Approximate values from a learned model (not first-principles results)

When CaHfV2O8 (I-4m2) is calculated with ML-DFT (r2SCAN), the transverse sound speed is 3.45 km/s. We ran ML-DFT (r2SCAN) on Hf₄VCrFe₆ (R3m, No. 160) and found that its transverse sound speed is 2.70 km/s. When Y₃ZrIr₈ (R3m, No. 160) is calculated with ML-DFT (r2SCAN), the transverse sound speed is 2.57 km/s. When CuTc₂RuPt₄ (I4/mmm, No. 139) is calculated with ML-DFT (r2SCAN), the transverse sound speed is 2.86 km/s.